Learned estimates of DFT results for possibly hypothetical materials (not calculations):

InF₃(101̄4) with a Lu₂SiO₅(201̄) overlayer | ML-r2SCAN+rVV10 | shortest nearest-neighbour distance across the interface: 2.01 Å
Fm-3m K2SiF6(111) on R-3m GaGeTe(0001) | ML-r2SCAN+rVV10 | shortest nearest-neighbour distance across the interface: 3.46 Å
Pd₂Ge(101̄1) with a HfN(100) overlayer, fit 2 | ML-r2SCAN+rVV10 | shortest nearest-neighbour distance across the interface: 2.29 Å
Cu₂MgSiS₄(110) with a MgPdF₆(0001) overlayer | ML-r2SCAN+rVV10 | shortest nearest-neighbour distance across the interface: 1.87 Å